Surrogate-model predictions

formula  space group  system  method  result
monoclinic HfO2  -  complex of barium on the hafnium site and an extra, interstitial hafnium atom  ML-HSE06  reaction energy gain for Ba_Hf(-2) + Hf_i(+1) → Ba_Hf–Hf_i(-1) 1.11 eV
rutile SnO2  P42/mnm  Zn at a site normally held by Sn paired with substitutional Ag on the Sn site at nearest-neighbour distance  surrogate HSE06  binding energy (positive if they attract) (Ag_Sn(0) + Zn_Sn(0) → Ag_Sn–Zn_Sn(0)) 1.24 eV
zinc-blende CdTe  F-43m  1NN complex of B occupying one Cd site with I at a site normally held by Te  ML-estimated HSE06  energy lowering upon pairing, B_Cd(+1) + I_Te(+1) → B_Cd–I_Te(+2) -0.36 eV
molybdenite (MoS2)  P63/mmc  Al on Mo's site next to Zn on Mo's site  surrogate HSE06  complex binding energy with E_F at the conduction band's bottom -1.53 eV
diamond cubic Si  Fd-3m  Ag on Si's site next to S on Si's site  ML-predicted HSE06  stabilization energy of the pair in Ag_Si(0) + S_Si(+2) → Ag_Si–S_Si(+2) 1.42 eV
zinc-blende GaAs  -  Sc atom occupying a Ga site beside a Cu_Ga substitution  ML-estimated HSE06  Fermi-level-dependent binding energy at mid-gap 0.03 eV
β-Ga2O3  -  complex of Hf in place of one Ga atom and Mn in place of one Ga atom  ML-estimated HSE06  binding energy for E_F pinned at the conduction band's bottom 0.51 eV
w-AlN  -  nearest-neighbor pair of a N interstitial and As in place of one N atom  estimated HSE06  energy lowering upon pairing, As_N(0) + N_i(+1) → As_N–N_i(+1) 0.78 eV